Surrogate-model predictions

YGe(010)/La$_{2}$O$_{2}$Te(102) stack by ML-estimated r²SCAN+rVV10 (remark: this method failed a lab check: work of separation) -> separation work 1.14 J/m2
ThRh$_{3}$(111)/fcc Co(111) stack by ML-estimated r²SCAN+rVV10 -> separation work 3.75 J/m2